Machine-learning estimates, not calculations

Formula & Symmetry & System & Functional & Remark & Result \\
\hline
BN & F-43m & Hf on the B sublattice as a nearest neighbour of the P_B substitutional defect & ML-estimated HSE06 & shallow levels aren't counted & energy of the +1/0 transition above the valence band top 4.64 eV \\
wurtzite AlN & - & complex of one As atom in place of a host N atom and substitutional Sc on the Al site at nearest-neighbour separation & ML-estimated HSE06 & - & charge-conserving binding energy for As_N(+2) + Sc_Al(0) → As_N–Sc_Al(+2) 0.4 eV \\
wurtzite BeO & - & Ag on Be's site next to Sc on Be's site & ML-estimated HSE06 & - & binding energy (attraction positive) for Ag_Be(-3) + Sc_Be(-1) → Ag_Be–Sc_Be(-4) 0.35 eV \\
SiC & - & interstitially diffusing Ru [+1], 4H & ML-HSE06 & - & hopping barrier for long-range diffusion 2.42 eV \\
bixbyite In2O3 & - & N-on-O substitution adjacent to C on the In sublattice & estimated HSE06 & - & binding energy at E_F = mid-gap 2.05 eV \\
zinc-blende ZnSe & - & Fe_i, q = +1 & ML-r2SCAN & - & migration barrier 0.36 eV \\
GeO2 & P42/mnm & Lu_Ge with a neighbouring V_Ge, q = -5, rutile & ML-estimated HSE06 & - & migration barrier 2.71 eV \\
Al & Fm-3m & Se_Al–V_Al complex, fcc & estimated r2SCAN & - & kinetic barrier to long-range diffusion 1.15 eV \\
monoclinic Ga2O3 & - & Y on Ga's site next to interstitial Co & surrogate HSE06 & - & fixed-charge binding energy for Y_Ga(0) + Co_i(+1) → Y_Ga–Co_i(+1) 0.05 eV \\
ZrSiO4 & I41/amd & N on O's site next to N on O's site & estimated HSE06 & shallow levels aren't counted & E(+3/+2) − E_VBM 1.75 eV \\
hexagonal La2O3 & - & Be on La's site next to Ti on La's site & ML-HSE06 & shallow levels aren't counted & transition level above valence band (-3/-4) 5.14 eV \\
m-HfO2 & - & single Be atom replacing Hf directly beside Y on the Hf sublattice & surrogate HSE06 & shallow levels aren't counted & transition level above valence band (+2/+1) 0.18 eV \\
α-quartz SiO2 & - & interstitial Cr atom, q = +3 & ML-predicted r2SCAN & - & diffusion barrier 0.57 eV \\
zinc-blende SiGe & F-43m & one P atom in place of a host Ge atom paired with the Cr-on-Ge substitution at nearest-neighbour distance, an ordered alloy & ML-estimated HSE06 & - & binding energy with the Fermi level at the conduction band's bottom 0.14 eV \\
silicon & - & V_Si-Mn_i pair & surrogate HSE06 & shallow levels aren't counted & CBM-referenced depth of ε(0/-1) 0.25 eV \\
GaN & - & interstitial Fe in the 0 charge state, wurtzite & ML-predicted r2SCAN & - & long-range migration barrier 0.91 eV \\
monoclinic ZrO2 & P21/c & N_O-Li_i pair & estimated HSE06 & - & binding energy of the neutral pair 3.92 eV \\
TiO2 & - & mobile interstitial Se, q = +6, rutile & ML-r2SCAN & - & rate-limiting migration barrier 1.18 eV \\
β-Si3N4 & P63/m & Ga_Si-Hf_Si pair & ML-estimated HSE06 & - & complex binding energy, Ga_Si(-1) + Hf_Si(0) → Ga_Si–Hf_Si(-1) -0.03 eV \\
zinc-blende AlAs & - & F_As-Ge_Al complex & ML-HSE06 & shallow levels aren't counted & transition level above valence band (+2/+1) 0.31 eV \\
hafnon, HfSiO4 & - & single La atom replacing Si and the V_Hf defect side by side & ML-HSE06 & - & complex binding energy, La_Si(-1) + v_Hf(-1) → La_Si–v_Hf(-2) 2.67 eV \\
HfZrO4 & Pc & S_i in the 0 charge state, ordered ferroelectric & ML-r2SCAN & - & migration barrier 0.87 eV \\
2H-WSe2 & P63/mmc & La_W-V_Se pair & ML-HSE06 & shallow levels aren't counted & transition level above valence band (+1/0) 0.33 eV \\
wurtzite ZnO & - & copper atom at an interstitial site beside a sodium atom occupying a zinc site & ML-estimated HSE06 & shallow levels aren't counted & +1/0 level, VBM-referenced 1.5 eV \\